Calculated results with some random noise added

Within approximate HSE, Ge_Si-H_i in beta-Si3N4 (remark: some electrons of Ge_Si–H_i(-3) may be the host's own) is found to have a binding energy ((Ge_Si-H_i) (q = -3) from Ge_Si (q = -2) + H_i (q = -1), positive means attraction) of -0.66 eV. Within approximate r²SCAN, Ni_i migration in wurtzite AlN (neutral) is found to have an E_mig within the (0 0 1) plane of 1.01 eV. B_i migration in wurtzite BeO (+3 charge state) was studied in approximate r²SCAN (remark: r2SCAN's barrier changed by +0.32 eV from the smaller supercell to the larger, so it may not be converged in the cell's size), where its 3D migration energy barrier E_m equals 1.79 eV. Li_Zn-H_i in zincblende ZnSe (F-43m) was studied in approximate HSE, where its binding energy ((Li_Zn-H_i) (q = 0) from Li_Zn (q = -1) + H_i (q = +1), positive means attraction) equals 0.81 eV. Within approximate HSE, Ca_Ga-Li_Ga in beta-Ga2O3 is found to have a binding energy (neutral defects, positive means attraction) of 2.17 eV. Li on Ga's site next to Sc on Ga's site in wurtzite GaN (P63mc) was studied in approximate HSE, where its (-/0) acceptor level above the valence band equals 0.85 eV. Within approximate HSE, a vacancy of Zr next to interstitial H in ZrSiO4 (I41/amd) (remark: the host may rearrange around v_Zr–H_i(+1)) is found to have a (-/+) transition level above the valence band of 0.91 eV. V_O-V_Zn in zincite (ZnO) was studied in approximate HSE, where its binding energy ((V_O-V_Zn) (q = 0) from V_O (q = +2) + V_Zn (q = -2), positive means attraction) equals 2.39 eV. Within approximate HSE, Ga_Hf-Ga_Hf in monoclinic ordered Hf0.5Zr0.5O2 (Pc) (modeled as an ordered alloy) (remark: the host may rearrange around Ga_Hf–Ga_Hf(0)) is found to have a (2-/0) transition level above the valence band of 1.26 eV. Within approximate HSE, Sn_Hf-F_i in baddeleyite-type HfO2 (remark: Sn_Hf–F_i can rearrange into a lower defect) is found to have a (-/0) acceptor level above the valence band of 0.81 eV. Sb_Si-V_Ge in zincblende Si0.5Ge0.5 (modeled as an ordered alloy) was studied in approximate HSE (remark: Sb_Si–v_Ge(0) can rearrange into a lower defect; Sb_Si–v_Ge can rearrange into a lower defect; v_Ge(0) can rearrange into a lower defect), where its binding energy (neutral defects, positive means attraction) equals 1.81 eV. Ge_Zr-V_O in m-ZrO2 was studied in approximate HSE, where its binding energy ((Ge_Zr-V_O) (q = 0) from Ge_Zr (q = -2) + V_O (q = +2), positive means attraction) equals 1.99 eV. Within approximate HSE, Ga_Ti-Nb_Ti in rutile TiO2 (remark: sensitive to the host's soft mode) is found to have a (0/+) donor level above the valence band of 0.46 eV. Within approximate HSE, N_O-Si_Ga in monoclinic InGaZnO4 (P2/m) (modeled as an ordered alloy) (remark: the host may rearrange around N_O(+2)) is found to have a binding energy ((N_O-Si_Ga) (q = +3) from N_O (q = +2) + Si_Ga (q = +1), positive means attraction) of -0.4 eV. Within approximate r²SCAN, Sb_i migration in orthorhombic YF3 (-1 charge state) (remark: The r2SCAN search in 64 sites also met a path whose top is at only about 0.5 eV; The lowest form's or the saddle's largest moves, in the smaller cell and then in HSE06, add up to over 0.8 Å, so HSE06's value is less sure) is found to have an E_mig within the (0 1 0) plane of 0.72 eV. Within approximate HSE, N_C-V_C in 3C-SiC (F-43m) is found to have a (0/+) donor level above the valence band of 1.53 eV. Within approximate HSE, La on Hf's site next to La on Hf's site in HfSiO4 (I41/amd) is found to have a binding energy ((La_Hf-La_Hf) (q = +1) from La_Hf (q = 0) + La_Hf (q = +1), positive means attraction) of -0.21 eV. Within approximate HSE, Nb_Mo-P_S in molybdenite (MoS2) (P6_3/mmc) is found to have a (-/0) acceptor level below the conduction band of 1.4 eV. Within approximate HSE, N_P-O_P in zincblende GaP (F-43m) is found to have a binding energy (neutral defects, positive means attraction) of 0.55 eV. Within approximate HSE, F_O-N_O in α-Al2O3 (R-3c) is found to have a binding energy ((F_O-N_O) (q = +1) from F_O (q = +1) + N_O (q = 0), positive means attraction) of 0.28 eV. Within approximate HSE, Cl_i migration in bixbyite In2O3 (-1 charge state) is found to have a 3D migration energy barrier E_m of 1.97 eV. Al_B-O_N in h-BN was studied in approximate HSE, where its binding energy ((Al_B-O_N) (q = 0) from Al_B (q = 0) + O_N (q = 0), positive means attraction) equals 1.74 eV. Within approximate HSE, S_Si-Se_Si in diamond cubic Si is found to have a (0/+) donor level above the valence band of 0.91 eV. La_i migration in zincblende AlAs (+3 charge state) was studied in approximate HSE (remark: In r2SCAN a form with the displaced host atom further from the guest, or the host further rearranged, lies up to 0.2 eV below the lowest compact form), where its 3D migration energy barrier E_m equals 0.32 eV.